Estimates only: a machine-learned model predicted what each named method would give, and no value below is a calculation or measurement. Some random noise has been added.

Entry for rhombohedral LaAlO3 containing the Ru_La substitutional defect and Nb at an interstitial site as nearest neighbours: ML-estimated HSE06 binding energy (cost of moving the two defects far apart, all species neutral) = 7.7 eV.
Turning to SiO2 (P3221) containing an interstitial Na atom and substitutional Bi on the Si site as nearest neighbours, the ML-estimated HSE06 binding energy (neutral pair relative to its separate neutral parts, positive if bound) amounts to 2.2 eV.
With exchange and correlation described by ML-estimated HSE06, the overall cluster binding energy (all species neutral, positive when more stable than the fully separated parts) for the vacancy-centred P3AlV cluster in germanium is 4.6 eV.
The table lists the ML-estimated HSE06 neutral-pair binding energy for the Bi_Ge substitutional defect with the Ga_Si substitutional defect as its nearest neighbour in SiGe, ordered as zinc blende (the real alloy is random) as about 1.43 eV.
The table lists the ML-estimated r2SCAN relaxed work of separation for a layer of Au(111) on a substrate of rock salt-type TiN(001) with S at a coverage of 0.42 ML sandwiched between them (remark: not checked against measurements) as 0.8 J/m2.
With the ML-estimated r2SCAN+rVV10 functional, the impurity-modified work of separation for a layer of Na(110) on a substrate of B-ended rhombohedral MoB2-type MoB2(0001) with H at 11.3 atoms per nm² sandwiched between them (remark: this method has passed no lab check, and failed one on pairs that react) works out to about 1.2 J/m2.
The ML-estimated HSE06 prediction for the defect-pair binding energy of Fe on the Ga sublattice immediately neighbouring Sb at a site normally held by As in zinc-blende GaAs (remark: all defects neutral) is 0.00 eV.
The interface segregation energy (referenced to the dopant inside the semiconductor, negative if the best interface site attracts it) for an extra Sc atom between lattice sites placed at the LaOs2 (relaxed from COD 1537874)-on-Si(111) interface (remark: an idealized interface), according to ML-estimated r2SCAN, is -2.4 eV.
As for GeO2 (P3121) with a vacant O site sitting right next to substitutional Zn on the Ge site, the binding energy (cost of moving the two defects far apart, all species neutral) with ML-estimated HSE06 comes out at about 4.83 eV.
